ML estimates for real and hypothetical materials (not simulated directly)

Within an ML model of the study of a defect (r²SCAN, against HSE06's band edges, with one trapped carrier's self-interaction removed), a palladium dopant on a magnesium site in hexagonal Mg2SeS (space group P63/mmc, hexagonal) (remark: further charges may be stable) is found to have a mid-gap defect formation energy in the most favourable chemical-potential limit of 0.96 eV.
Within an ML model of the study of a defect (r²SCAN+rVV10, against HSE06's band edges), a gold dopant on a silver site in orthorhombic Na2AgBi (space group Cmcm, orthorhombic) (remark: further charges may be stable) is found to have a mid-gap defect formation energy in the most favourable chemical-potential limit of 0.20 eV.
A vacant actinium site in tetragonal Ac3La2H5O5 (space group P4/nmm, tetragonal) (growth conditions giving the lowest defect formation energy) was studied in ML-r²SCAN with HSE06 band edges (remark: further charges may be stable), where its defect formation enthalpy with the Fermi energy at midgap equals 3.17 eV.
Within ML-r²SCAN with HSE06 band edges, F on S's site in CdS2 (space group Pa-3) (in the growth that favours it most) (remark: further charges may be stable) is found to have a defect formation enthalpy with the Fermi energy at midgap of 0.42 eV.
F on S's site in Sn2S3 (space group Pnma) (in the growth that favours it most) was studied in ML-r²SCAN+rVV10 with HSE06 band edges (remark: further charges may be stable), where its defect formation enthalpy with the Fermi energy at midgap equals 0.64 eV.
Within ML-r²SCAN with HSE06 band edges, a thallium dopant on a bismuth site in BGO (Bi4Ge3O12) (growth conditions giving the lowest defect formation energy) (remark: further charges may be stable) is found to have a defect formation enthalpy with the Fermi energy at midgap of 0.71 eV.
An aluminum dopant on a beryllium site in cubic Zn3BeTe4 (space group P-43m, cubic) (growth conditions giving the lowest defect formation energy) was studied in ML-r²SCAN+rVV10 with HSE06 band edges (remark: further charges may be stable), where its defect formation enthalpy with the Fermi energy at midgap equals 0.46 eV.
Within an ML model of the study of a defect (r²SCAN, against HSE06's band edges), a chromium dopant on a germanium site in monoclinic Ba5Ge2N6 (space group C2/c, monoclinic) (remark: further charges may be stable) is found to have a mid-gap defect formation energy in the most favourable chemical-potential limit of 0.13 eV.
A silver dopant on a tellurium site in tetragonal Fr2KTaTe4 (space group I-42m, tetragonal) was studied in an ML model of the study of a defect (r²SCAN, against HSE06's band edges) (remark: further charges may be stable), where its mid-gap defect formation energy in the most favourable chemical-potential limit equals 2.25 eV.
Within ML-r²SCAN with HSE06 band edges, a nitrogen dopant on a sulfur site in rhombohedral Na4LaCe3S8 (space group R-3m, rhombohedral) (growth conditions giving the lowest defect formation energy) (remark: further charges may be stable) is found to have a defect formation enthalpy with the Fermi energy at midgap of 1.62 eV.
Within ML-r²SCAN with HSE06 band edges, a gold-on-silicon antisite in orthorhombic SrAu2SiSe4 (space group I222, orthorhombic) (growth conditions giving the lowest defect formation energy) (remark: further charges may be stable) is found to have a defect formation enthalpy with the Fermi energy at midgap of 0.79 eV.
Within ML-r²SCAN with HSE06 band edges, a chlorine dopant on an oxygen site in orthorhombic BaCaZr2O6 (space group Cmmm, orthorhombic) (growth conditions giving the lowest defect formation energy) (remark: further charges may be stable) is found to have a defect formation enthalpy with the Fermi energy at midgap of 0.60 eV.
A fluorine dopant on a sulfur site in orthorhombic Cu8SiS6 (space group Amm2, orthorhombic) (growth conditions giving the lowest defect formation energy) was studied in ML-r²SCAN with HSE06 band edges (remark: further charges may be stable), where its defect formation enthalpy with the Fermi energy at midgap equals 1.28 eV.
A phosphorus dopant on a sulfur site in monoclinic As4S4 (space group C2/c, monoclinic) was studied in an ML model of the study of a defect (r²SCAN+rVV10, against HSE06's band edges) (remark: further charges may be stable), where its mid-gap defect formation energy in the most favourable chemical-potential limit equals 1.14 eV.
V on Cu's site in Cu3POSe3 (space group Cm) (in the growth that favours it most) was studied in ML-r²SCAN with HSE06 band edges (remark: further charges may be stable), where its defect formation enthalpy with the Fermi energy at midgap equals 4.20 eV.
Within an ML model of the study of a defect (r²SCAN+rVV10, against HSE06's band edges), hydrogen at an interstitial site in tetragonal PrOCl (space group P4/nmm, tetragonal) (remark: further charges may be stable) is found to have a mid-gap defect formation energy in the most favourable chemical-potential limit of 1.44 eV.